About these data: all values are estimated by a machine-learned model of the named method and are neither calculated nor measured. Some random noise has been added.

The interstitial trapping energy for the defect in diamond cubic Si (Fd-3m) made by adding an extra C atom between lattice sites to the BV cluster (remark: all defects neutral), according to ML-HSE06 hybrid DFT, is 5.8 eV.
The ML-r2SCAN+rVV10 functional places the work of separation after relaxation for the K(110)/PtSi(210) (MnP type) stack with Ti at a dose of 5.5e14 cm^-2 between the layers (remark: this method has passed no lab check, and failed one on pairs that react) at 1.14 J/m².
For a system consisting of the P-Si pair (P_Ti–Si_Ti) in anatase (titanium dioxide), the ML-HSE06 hybrid DFT binding energy E_b (neutral pair from neutral constituents, isolated defects minus complex) is 0.6 eV.
Evaluating the interstitial-to-cluster binding energy for a vacant site bordered by four C in substitutional positions in Si with one Fe atom in an interstitial position attached (remark: all defects neutral) with ML-HSE06 hybrid DFT gives 1.5 eV.
The predicted binding energy Eb (neutral pair from neutral constituents, energy cost of separating the pair) for the As(O)-Nb(i) associate in MgO (#225), using ML-HSE06 hybrid DFT, is 6.36 eV.
According to ML-HSE06 hybrid DFT, the binding energy Eb (positive = bound) for neutral defects for the nitrogen-arsenic pair (N_i–As_O) in A-La2O3 equals 0.90 eV.
System: Sb(0001) bonded to Ta-terminated Ta₂N(0001) (ε-Fe2N type) with 13.8 atoms/nm² of B in between (remark: not checked against measurements); functional: ML-r2SCAN meta-GGA; relaxed work of separation: about 1.07 J/m².
For the VSn₂/Ge(111) heterointerface hosting interstitial Pd (remark: an idealized interface), the interfacial segregation energy (energy at the preferred interface site, taking the semiconductor interior as zero) at the ML-r2SCAN meta-GGA level of theory is -1.3 eV.
For a substitutional Te atom at the interface between La₅Si₃ and Si(100) (remark: an idealized interface), the interfacial dopant segregation energy expected from ML-r2SCAN meta-GGA is -3.1 eV.
For a system consisting of a complex of one vacancy and one Ga and two As on adjoining lattice sites in Si, the ML-HSE06 hybrid DFT total complex binding energy (summed formation energies of the neutral constituents minus that of the neutral cluster) is 4.80 eV.
Q: What is the ML-HSE06 hybrid DFT association energy (neutral defects, positive = bound) for the Na(Si)–W(Ge) complex in zinc blende Si0.5Ge0.5 (ordered alloy)? A: about 1.7 eV.
The table lists the ML-HSE06 hybrid DFT stepwise interstitial binding energy for interstitial Ru attached to the vacancy-centred SnV cluster in diamond-cubic Ge (remark: all defects neutral) as 3.3 eV.
